# Properties predicted by machine learning for known or invented materials

Task: estimate the ML-r2SCAN with HSE06 band edges result for TiC on Si(001) (remark: this method failed a lab check).
Answer: hole barrier height 0.8 eV

Q: What does ML-r2SCAN give for N2SiSr (space group Cmce)?
A: The mean vibrational frequency is 447 cm-1.

Task: estimate the ML-r2SCAN result for ordered MnSb0.5As0.5 (space group P-6m2).
Answer: absorptive part ε_2 of the interband dielectric function averaged from 800 to 2500 nm 32

Q: What does ML-r2SCAN give for plutonium disilicide (space group Fd-3m)?
A: The elastic tensor component C11 is 163 GPa.